Learned estimates of DFT results for possibly hypothetical materials (not first-principles results)

ML-HSE06 + SOC run on junction between In0.875Ga0.125P0.4375Sb0.5625 and In0.625Al0.125Ga0.25As0.6875Sb0.3125 on a (001) GaSb substrate (remark: this method failed a lab check) finished: valence band offset ΔEv (positive if lower in In0.625Al0.125Ga0.25As0.6875Sb0.3125) = 0.1 eV
ML-HSE06 + SOC run on In0.125Al0.6875Ga0.1875N/In0.25Al0.375Ga0.375N on AlN(0001) (remark: this method failed a lab check) finished: valence band offset ΔEv (positive if lower in In0.25Al0.375Ga0.375N) = -0.4 eV
ML-HSE06 + SOC run on junction between Ga0.5625In0.4375As and In0.4375Al0.5Ga0.0625As0.6875P0.3125 on a (001) In0.375Ga0.625As substrate (remark: this method failed a lab check) finished: valence band offset ΔEv (positive if lower in In0.4375Al0.5Ga0.0625As0.6875P0.3125) = 0.4 eV
ML-HSE06 + SOC run on junction between ZnTe0.9375Se0.0625 and InP0.1875As0.8125 on a (001) HgS substrate (remark: this method failed a lab check) finished: valence band offset ΔEv (positive if lower in InAs0.8125P0.1875) = 0.0 eV
ML-HSE06 + SOC run on junction between Ga0.4375Al0.5625As and Ge on a (001) Si0.25Ge0.75 substrate (remark: this method failed a lab check) finished: valence band offset ΔEv (positive if lower in Ge) = -0.9 eV
ML-HSE06 + SOC run on junction between Ga and Ge0.1875Si0.8125 on a (001) Si0.25Ge0.75 substrate (remark: this method failed a lab check) finished: valence band offset ΔEv (positive if lower in Si0.8125Ge0.1875) = 0.3 eV
ML-HSE06 + SOC run on junction between In0.1875Al0.8125As0.8125P0.1875 and AlSb0.875As0.125 on a (001) InP substrate (remark: this method failed a lab check) finished: valence band offset ΔEv (positive if lower in AlAs0.125Sb0.875) = -0.7 eV
ML-HSE06 + SOC run on junction between Si and Si0.78125Ge0.15625Sn0.0625 on a (001) Si substrate (remark: this method failed a lab check) finished: valence band offset ΔEv (positive if lower in Si0.78125Ge0.15625Sn0.0625) = -0.4 eV
ML-HSE06 + SOC run on junction between Cd0.125Zn0.875Se and In0.25Al0.75As0.9375P0.0625 on a (001) Zn0.875Cd0.125Se substrate (remark: this method failed a lab check) finished: valence band offset ΔEv (positive if lower in In0.25Al0.75As0.9375P0.0625) = -0.6 eV
ML-HSE06 + SOC run on junction between Sn0.125Ge0.875 and Ge0.1875Si0.8125 on a (001) Si substrate (remark: this method failed a lab check) finished: valence band offset ΔEv (positive if lower in Si0.8125Ge0.1875) = 1.1 eV
ML-HSE06 + SOC run on Al0.1875Ga0.8125As0.8125P0.1875/Ge on InP(001) (remark: this method failed a lab check) finished: valence band offset ΔEv (positive if lower in Ge) = -0.6 eV
ML-HSE06 + SOC run on junction between In0.125Al0.8125Ga0.0625N and Zn0.875Mg0.125O on a (0001) ZnO substrate (remark: this method failed a lab check) finished: valence band offset ΔEv (positive if lower in Mg0.125Zn0.875O) = -0.3 eV
ML-HSE06 + SOC run on junction between InP0.3125As0.6875 and AlSb0.5As0.5 on a (001) GaSb substrate (remark: this method failed a lab check) finished: valence band offset ΔEv (positive if lower in AlAs0.5Sb0.5) = -0.1 eV
ML-HSE06 + SOC run on In0.75Ga0.25As0.5625P0.4375/AlAs0.5625Sb0.4375 on AlAs(001) (remark: this method failed a lab check) finished: valence band offset ΔEv (positive if lower in AlAs0.5625Sb0.4375) = -0.2 eV
ML-HSE06 + SOC run on junction between Ga0.625In0.375As and InSb on a (110) GaSb substrate (remark: this method failed a lab check) finished: valence band offset ΔEv (positive if lower in InSb) = -0.8 eV
ML-HSE06 + SOC run on junction between In0.1875Al0.625Ga0.1875N and AlN on a (0001) ZnO substrate (remark: this method failed a lab check) finished: valence band offset ΔEv (positive if lower in AlN) = 0.2 eV
ML-HSE06 + SOC run on junction between Cd0.8125Zn0.1875Se and In0.125Ga0.875P0.625Sb0.375 on a (001) InP substrate (remark: this method failed a lab check) finished: valence band offset ΔEv (positive if lower in In0.125Ga0.875P0.625Sb0.375) = -1.0 eV
ML-HSE06 + SOC run on ZnSe/In0.125Al0.875As0.6875P0.3125 on GaAs(110) (remark: this method failed a lab check) finished: valence band offset ΔEv (positive if lower in In0.125Al0.875As0.6875P0.3125) = -0.5 eV
ML-HSE06 + SOC run on junction between AlAs0.125P0.8125Sb0.0625 and Mg0.5625Cd0.4375S on a (110) Ge substrate (remark: this method failed a lab check) finished: valence band offset ΔEv (positive if lower in Cd0.4375Mg0.5625S) = 1.6 eV
ML-HSE06 + SOC run on junction between Ga0.125In0.875As and AlAs on a (001) AlP0.625Sb0.375 substrate (remark: this method failed a lab check) finished: valence band offset ΔEv (positive if lower in AlAs) = 0.7 eV
ML-HSE06 + SOC run on junction between CdTe0.8125Se0.1875 and ZnTe on a (110) CdTe substrate (remark: this method failed a lab check) finished: valence band offset ΔEv (positive if lower in ZnTe) = -0.2 eV
ML-HSE06 + SOC run on InAs0.5P0.5/InAs0.125P0.875 on InP(110) (remark: this method failed a lab check) finished: valence band offset ΔEv (positive if lower in InAs0.125P0.875) = 0.3 eV
ML-HSE06 + SOC run on junction between In0.0625Ga0.9375P0.9375Sb0.0625 and In0.125Ga0.875As0.375P0.625 on a (001) GaAs substrate (remark: this method failed a lab check) finished: valence band offset ΔEv (positive if lower in In0.125Ga0.875As0.375P0.625) = 0.0 eV
ML-HSE06 + SOC run on junction between MgS and GaP on a (001) GaAs substrate (remark: this method failed a lab check) finished: valence band offset ΔEv (positive if lower in GaP) = -2.1 eV